Output of a DFT surrogate for possibly hypothetical materials (not calculations).

MnKFrCl4 (space group P21/m, #11)
functional: ML-r2SCAN+U+rVV10 shifted to the HSE06 gap
direct absorption edge (α = 10 μm⁻¹): 6.43 eV

Pb2Pu3Rb5O15 (space group Pm-3m, #221)
functional: ML-r2SCAN shifted to the HSE06 gap
direct absorption edge (α = 10 μm⁻¹): 2.48 eV

V2Li8O9 (space group P-1, #2)
functional: ML-r2SCAN shifted to the HSE06 gap
direct absorption edge (α = 10 μm⁻¹): 4.86 eV

C30H39N3O7 (space group P1, #1)
functional: ML-r2SCAN+rVV10 shifted to the HSE06 gap
direct absorption edge (α = 10 μm⁻¹): 4.42 eV

Cs4HI2Br (space group P2/m, #10)
functional: ML-r2SCAN+rVV10 shifted to the HSE06 gap
direct absorption edge (α = 10 μm⁻¹): 4.82 eV

Mg31MnS32 (space group Pm-3m, #221)
functional: ML-r2SCAN shifted to the HSE06 gap
direct absorption edge (α = 10 μm⁻¹): 5.05 eV

Ag2BeGeO4 (space group Pca21)
functional: ML-r2SCAN shifted to the HSE06 gap
direct absorption edge (α = 10 μm⁻¹): 4.19 eV

Si6TiO8 (space group I4/mmm, #139)
functional: ML-r2SCAN+U shifted to the HSE06 gap
direct absorption edge (α = 10 μm⁻¹): 2.69 eV

C13H10N2O2 (space group P-1)
functional: ML-r2SCAN+rVV10 shifted to the HSE06 gap
direct absorption edge (α = 10 μm⁻¹): 3.58 eV

CaGaSe2 (space group Pm)
functional: ML-r2SCAN+rVV10 shifted to the HSE06 gap
direct absorption edge (α = 10 μm⁻¹): 2.55 eV

CrH18N6Cl7 (space group Cmcm, #63)
functional: ML-r2SCAN+U+rVV10 shifted to the HSE06 gap
direct absorption edge (α = 10 μm⁻¹): 5.13 eV

NpFrI6 (space group R-3m, #166)
functional: ML-r2SCAN+rVV10 shifted to the HSE06 gap
direct absorption edge (α = 10 μm⁻¹): 1.35 eV

Co2MnF6 (space group P42/mnm, #136)
functional: ML-r2SCAN+U shifted to the HSE06 gap
direct absorption edge (α = 10 μm⁻¹): 6.81 eV

MgPbLi2O4 (space group Pmn21, #31)
functional: ML-r2SCAN shifted to the HSE06 gap
direct absorption edge (α = 10 μm⁻¹): 3.45 eV

Nb2Gd2Cs2Ge3O15 (space group P21/c, #14)
functional: ML-r2SCAN shifted to the HSE06 gap
direct absorption edge (α = 10 μm⁻¹): 5.63 eV

AgErS2 (space group I41md, #109)
functional: ML-r2SCAN shifted to the HSE06 gap
direct absorption edge (α = 10 μm⁻¹): 3.59 eV